compound  space group  method  result
Fm-3m BaSe(100) on P42/mnm TiO2(101)  -  ML-r²SCAN+rVV10 with HSE06 band edges  valence offset (film less substrate) 1.63 eV
tetragonal germanium dioxide (100)/barium dititanate (10-1)  -  ML-r²SCAN+rVV10 with HSE06 band edges  valence offset (film less substrate) -0.95 eV
Ag2U5K3S15  No. 4  ML-r²SCAN+rVV10  mean electron mass 11.2 m_e
P2TeS6  No. 146  ML-r²SCAN+rVV10  shear modulus 12.4 GPa
C11H17NO5  No. 4  ML-r²SCAN+rVV10  predicted band gap 4.48 eV
CoAuCu2  C2/m  ML-r2SCAN  bulk modulus 161 GPa
HfAuCoSe3  No. 63  ML-HSE06  predicted band gap 0.58 eV
magnesium tetrafluoroborate (Mg(BF4)2)  No. 15  ML-r2SCAN  shear modulus 11.5 GPa
La5H18C4Se7S7I5  No. 10  ML-HSE06  predicted band gap 3.27 eV
MnIr3La8S4  No. 36  ML-r²SCAN+rVV10  plasma frequency 1.64 eV
Al2NiF8  No. 15  ML-r2SCAN  mean electron mass 30 m_e
ZnSc2Ti  No. 123  ML-r2SCAN  predicted band gap 0.00 eV